Neural-network predictions for real and hypothetical materials:

Calculations on AgFe2In2Y3 in P21/c, #14 with ML-r2SCAN+rVV10 yield a formation energy per atom of -0.25 eV/atom.
With ML-r2SCAN+rVV10, we obtain for K2Rh2S6Th in C2/m, #12 a formation energy per atom of -1.30 eV/atom.
With ML-DFT-PBEsol, we obtain for BeGe2SeSiZr2 in P4/nmm, #129 a formation energy per atom of -0.80 eV/atom.
With ML-r2SCAN+rVV10, we obtain for C11H10O2 in P21, #4 a formation energy per atom of -0.16 eV/atom.
With ML-HSEsol, we obtain for O12PoTe3 in R-3, #148 a formation energy per atom of -0.77 eV/atom.
With ML-DFT-r2SCAN, we obtain for Sc3SiCl3 in I4132 a formation energy per atom of -1.74 eV/atom.
With ML-DFT-r2SCAN, we obtain for Ga7La4Mg7Zn2 in Fmm2, #42 a formation energy per atom of -0.47 eV/atom.
Calculations on C14H14N4O7 in P21, #4 with ML-r2SCAN+rVV10 yield a formation energy per atom of -0.22 eV/atom.
With ML-r2SCAN+rVV10, we obtain for Cd2As3P in C2 a formation energy per atom of -0.12 eV/atom.
Calculations on GdH4Li in P-42c, #112 with ML-DFT-r2SCAN yield a formation energy per atom of -0.54 eV/atom.
Calculations on Th2Sn in I4/mcm with ML-DFT-r2SCAN yield a formation energy per atom of -0.46 eV/atom.
With ML-DFT-r2SCAN, we obtain for MnO3Zr in R-3, #148 a formation energy per atom of -2.97 eV/atom.
Calculations on CHf7NSe3 in P6mm, #183 with ML-DFT-r2SCAN yield a formation energy per atom of -1.19 eV/atom.
Calculations on FeNi2Y5 in I4/mcm, #140 with ML-DFT-r2SCAN yield a formation energy per atom of -0.12 eV/atom.
With ML-DFT-r2SCAN, we obtain for Ni2RhS4 in Imma, #74 a formation energy per atom of -0.53 eV/atom.
Calculations on Nb2In3Cu2Rh9 in C2/m with ML-DFT-r2SCAN yield a formation energy per atom of -0.39 eV/atom.
Calculations on FeMg7 in R-3m, #166 with ML-DFT-r2SCAN yield a formation energy per atom of 0.11 eV/atom.
With ML-DFT-r2SCAN, we obtain for BaKO4Sb in I4mm, #107 a formation energy per atom of -2.18 eV/atom.
With ML-DFT-r2SCAN, we obtain for GaPrZn in P63mc, #186 a formation energy per atom of -0.63 eV/atom.
With ML-DFT-r2SCAN, we obtain for O9Sr2V3 in Cc, #9 a formation energy per atom of -2.93 eV/atom.
With ML-r2SCAN+rVV10, we obtain for DyLaPdSe3 in P213, #198 a formation energy per atom of -1.80 eV/atom.
With ML-DFT-r2SCAN, we obtain for Ir9NbW2 in R-3m, #166 a formation energy per atom of -0.35 eV/atom.
Calculations on Al15As8Bi8Mo in C2, #5 with ML-r2SCAN+rVV10 yield a formation energy per atom of -0.16 eV/atom.
Calculations on CuPdZn4 in C2/m, #12 with ML-DFT-r2SCAN yield a formation energy per atom of -0.23 eV/atom.